Values estimated by a neural network

formula & symmetry & system & functional & remark & result \\
\hline
amorphous B0.7In0.3O1.5 on 4H-SiC & - & - & ML-r²SCAN with hybrid band edges & a learned potential made the glass; this method failed a lab check & CBO (B$_{0.7}$In$_{0.3}$O$_{1.5}$ relative to 4H-SiC) 0.01 eV \\
V6Li2GeW6O24·12H2O & R-3m & - & ML-r²SCAN+U & - & shear modulus μ 39.4 GPa \\
lithium protactinium hydride (Li$_{2}$PaH$_{6}$) & P$\bar{6}$2m & (0001) face & ML-r2SCAN & - & electron work function 2.27 eV \\
junction between Al$_{0.1875}$Ga$_{0.8125}$Sb and InAs$_{0.0625}$P$_{0.4375}$Sb$_{0.5}$ grown on InAs(001) & - & - & ML-HSE06 + SOC & this method failed a lab check & valence band offset of Al$_{0.1875}$Ga$_{0.8125}$Sb with respect to InAs$_{0.0625}$P$_{0.4375}$Sb$_{0.5}$ 0.20 eV \\
Cu$_{2}$FeS$_{4}$Si & I$\bar{4}$2m & temperature: 300 & ML-r2SCAN & - & isotopically pure average lattice thermal conductivity at 300 K (r2SCAN, BTE) 8.1 W/m-K \\
junction between Ba$_{0.5}$Pb$_{0.5}$Zr$_{0.5}$Sn$_{0.5}$O$_{3}$ and La$_{0.5}$Y$_{0.5}$ScO$_{3}$ grown on BaTiO$_{3}$(001) & - & - & an ML model of a dielectric-dependent hybrid + SOC & this method failed a lab check & conduction band offset of La$_{0.5}$Y$_{0.5}$ScO$_{3}$ with respect to Ba$_{0.5}$Pb$_{0.5}$Zr$_{0.5}$Sn$_{0.5}$O$_{3}$ 1.86 eV \\
BaMg5Bi4 & P-3m1 & - & ML-r²SCAN and r²SCAN+rVV10 & - & static k value 23.9 \\
In0.8125Ga0.1875As0.875P0.125/InP0.75Sb0.25 on InP(001) & - & - & ML-HSE06 + SOC & this method failed a lab check & conduction band offset of InP$_{0.75}$Sb$_{0.25}$ with respect to In$_{0.8125}$Ga$_{0.1875}$As$_{0.875}$P$_{0.125}$ 0.30 eV \\